Surrogate-model predictions

When ScSi (001) grown on PdAs2 (110) is calculated with estimated r2SCAN+rVV10, the work of separation is 1.94 J/m².
We ran estimated r2SCAN+rVV10 on Sc (0001) on top of YTaO4 (010) (remark: this method failed a lab check: a work of adhesion's change between two substrates) and found that its work of separation is 1.7 J/m².
When Nb4N5 (100) grown on Cu (111) is calculated with estimated r2SCAN+rVV10, the work of separation is 2.11 J/m².
We ran estimated r2SCAN+rVV10 on TiSb2 (101) grown on CeO2 (111) (remark: this method failed a lab check: work of separation) and found that its work of separation is 1.57 J/m².
When P63mc InN(11-20) on P212121 BaGeO3(001) is calculated with estimated r2SCAN+rVV10, the work of separation is 0.79 J/m².
When tetragonal MoO2 (101) grown on NiB (010) is calculated with estimated r2SCAN+rVV10, the work of separation is 1.79 J/m².
When SrZnF4 (112) grown on LuTaO4 (010) is calculated with estimated r2SCAN+rVV10, the work of separation is 1.52 J/m².
We ran estimated r2SCAN+rVV10 on Ir (111) grown on Cu (110) and found that its work of separation is 3.87 J/m².
We ran estimated r2SCAN+rVV10 on NiSi2 (111) grown on CaMoO4 (112) (remark: this method failed a lab check: work of separation) and found that its work of separation is 0.84 J/m².
When TiSi2 (001) [Cmcm] grown on Al (110) is calculated with estimated r2SCAN+rVV10, the work of separation is 1.78 J/m².
When Na (110) grown on Ta3B2 (110) is calculated with estimated r2SCAN+rVV10, the work of separation is 1.64 J/m².
We ran estimated r2SCAN+rVV10 on Re (10-10) grown on Hf2Ge (112) and found that its work of separation is 4.63 J/m².
We ran estimated r2SCAN+rVV10 on Ni3N (10-11) grown on HfSi2 (001) and found that its work of separation is 4.45 J/m².
We ran estimated r2SCAN+rVV10 on InS (100) grown on SrP (10-10) and found that its work of separation is 1.16 J/m².
We ran estimated r2SCAN+rVV10 on ScPd3 (100) grown on Sr3V2O8 (0001) (remark: this method failed a lab check: work of separation) and found that its work of separation is 1.01 J/m².
When AuZn (100) grown on SrNbO3 (100) is calculated with estimated r2SCAN+rVV10, the work of separation is 1.93 J/m².
When I4/mmm WSi2(001) on I4/mmm TaNi2(001) is calculated with estimated r2SCAN+rVV10, the work of separation is 4.95 J/m².
We ran estimated r2SCAN+rVV10 on Pb (111) on top of Ta-ended Ta2B (001) (remark: this method has passed no lab check, and failed one on pairs that react) and found that its work of separation is 2.44 J/m².
We ran estimated r2SCAN+rVV10 on Pm-3m Sr3SnO(100) on Fm-3m Co2MnGe(100) and found that its work of separation is 2.47 J/m².
We ran estimated r2SCAN+rVV10 on TiTc (111) grown on Pt (111) and found that its work of separation is 5.24 J/m².
We ran estimated r2SCAN+rVV10 on Ag (111) grown on Si2CN4 (100) (remark: this method failed a lab check: work of separation) and found that its work of separation is 0.86 J/m².
When P-3m1 La2O2S(01-11) on P21/c NdS2(100) is calculated with estimated r2SCAN+rVV10, the work of separation is 1.13 J/m².
When Mg (0001) grown on ZrTe (10-10) is calculated with estimated r2SCAN+rVV10, the work of separation is 0.66 J/m².
When TiC (100) grown on Pd3Te2 (010) is calculated with estimated r2SCAN+rVV10, the work of separation is 1.73 J/m².